{"compound": "AuBi2Ta3", "space_group": "P4/mmm, tetragonal", "method": "ML-r2SCAN", "shear modulus G [GPa]": 22}
{"compound": "PtNi4Co", "space_group": "F-43m, cubic", "method": "ML-r2SCAN", "shear modulus G [GPa]": 103}
{"compound": "AlPr3C", "space_group": "Pm-3m, cubic", "method": "ML-r2SCAN", "shear modulus G [GPa]": 46}
{"compound": "SnInLi5", "space_group": "R3m, rhombohedral", "method": "ML-r²SCAN+rVV10", "shear modulus G [GPa]": 24}
{"compound": "Cr3Nb2Ti11N10", "space_group": "R-3m, rhombohedral", "method": "ML-PBEsol", "shear modulus G [GPa]": 157}
{"compound": "Sc2FeCuO6", "space_group": "Ibca, orthorhombic", "method": "ML-r²SCAN+U+rVV10", "shear modulus G [GPa]": 78}
{"compound": "Pd25Hf8Si15", "space_group": "P-62m, hexagonal", "method": "ML-r2SCAN", "shear modulus G [GPa]": 72}
{"compound": "PtIrCoFe", "space_group": "P4/mmm, tetragonal", "method": "ML-r2SCAN", "shear modulus G [GPa]": 116}
{"compound": "Sc2TcGaN2", "space_group": "P63/mmc", "method": "ML-r2SCAN", "shear modulus G [GPa]": 105}
{"compound": "Ni6GaZn3Al2Te12", "space_group": "I-42m, tetragonal", "method": "ML-r²SCAN+rVV10", "shear modulus G [GPa]": 24}
{"compound": "Al3N2", "space_group": "Cmcm, orthorhombic", "method": "ML-r2SCAN", "shear modulus G [GPa]": 90}
{"compound": "Ti3Nb3Ge2Si", "space_group": "P-62m", "method": "ML-r2SCAN", "shear modulus G [GPa]": 90}
{"compound": "Mg2CIn3", "space_group": "R-3m, rhombohedral", "method": "ML-r2SCAN", "shear modulus G [GPa]": 25}
{"compound": "Ru3Ti2Sb2", "space_group": "R3m, rhombohedral", "method": "ML-r2SCAN", "shear modulus G [GPa]": 91}
{"compound": "CaPtI6", "space_group": "R-3, rhombohedral", "method": "ML-r²SCAN+rVV10", "shear modulus G [GPa]": 9}
{"compound": "Rb2Si3B2O10", "space_group": "Fdd2, orthorhombic", "method": "ML-r2SCAN", "shear modulus G [GPa]": 38}